# Values estimated by a neural network for real and hypothetical materials (not simulated directly)

Calculations on the (211) surface of ZrAl (Pm-3m) with ML-r2SCAN+rVV10 yield an E_vac − E_F of 3.8 eV.

Calculations on Ni16ZrSi15O48 (P1) with ML-r2SCAN+U+rVV10 yield a formation energy of -2.4 eV atom⁻¹.

With ML-RPBE, we obtain for the (114) face of OsV₇ (I4/mmm) a RPBE adsorption energy of H of -0.9 eV.

With ML-DFT (r2SCAN), we obtain for the interface between AuZn and Si(100), with Hf segregated at the interface an areal energy density of the interface of 0.6 J/m^2.